Machine-learning estimates, not calculations

{"formula": "Cmcm CrB(010) on Pbcn Rh2O3(001)", "xc": "ML-predicted r2SCAN+rVV10", "remark": "this method failed a lab check: work of separation", "work of separation [J/m²]": 4.3}
{"formula": "Ho(10-10) [P6_3/mmc] on top of Ba2MgWO6(100) [Fm-3m]", "xc": "ML-predicted r2SCAN+rVV10", "remark": "this method failed a lab check: work of separation", "work of separation [J/m²]": 2.99}
{"formula": "Hf(0001) [P6_3/mmc] on top of Ta4AlC3(0001) [P6_3/mmc]", "xc": "ML-predicted r2SCAN+rVV10", "work of separation [J/m²]": 5.1}
{"formula": "Cmcm ZrSi2(001) on C2221 Y3TaO7(010)", "xc": "ML-predicted r2SCAN+rVV10", "remark": "this method failed a lab check: work of separation", "work of separation [J/m²]": 1.2}
{"formula": "Pm-3m CsPbF3(110) on Fm-3m Ba2MgWO6(110)", "xc": "ML-predicted r2SCAN+rVV10", "work of separation [J/m²]": 0.99}
{"formula": "P41212 Ti5Si4(100) on P63/mmc NbSe2(0001)", "xc": "ML-predicted r2SCAN+rVV10", "work of separation [J/m²]": 1.92}
{"formula": "Fm-3m TaN(100) on Pm-3m Ti3AlN(110)", "xc": "ML-predicted r2SCAN+rVV10", "work of separation [J/m²]": 3.82}
{"formula": "NbN(10-10) [P-6m2] on top of Ti(10-10) [P6_3/mmc]", "xc": "ML-predicted r2SCAN+rVV10", "work of separation [J/m²]": 4.35}